Calculated results with some random noise added

At the approximate hybrid DFT (HSE06) level, As on N's site next to Be on Ga's site in wurtzite GaN (P63mc) (remark: As_N–Be_Ga(+4) can rearrange into a lower defect; As_N–Be_Ga(+4) has rearranged away from the named sites; As_N–Be_Ga(+4) may not be converged; As_N–Be_Ga can rearrange into a lower defect) shows a binding energy Eb for As(N)⁺ + Be(Ga)⁰ + 3 h⁺ ⇌ (As(N)-Be(Ga))⁴⁺ (energy cost of separating the pair) of 3.05 eV.
At the approximate hybrid DFT (HSE06) level, a carbon antisite on the silicon site complexed with a magnesium-for-silicon substitution (C(Si)–Mg(Si)) in 4H-silicon carbide shows a binding energy Eb for C(Si)⁰ + Mg(Si)⁺ ⇌ (C(Si)-Mg(Si))⁺ (energy cost of separating the pair) of -0.26 eV.
According to approximate hybrid DFT (HSE06), Al on Hf's site next to Ti on Hf's site in HfO2 (Pca21) has a binding energy Eb for neutral pair from neutral constituents (energy cost of separating the pair) of -0.25 eV.
According to approximate hybrid DFT (HSE06), N on O's site next to a vacancy of Ga in beta-Ga2O3 (C2/m) (remark: N_O–v_Ga can rearrange into a lower defect; the host may rearrange around v_Ga(-2); v_Ga can rearrange into a lower defect) has a binding energy Eb for Fermi energy at mid-gap (energy cost of separating the pair) of 3.64 eV.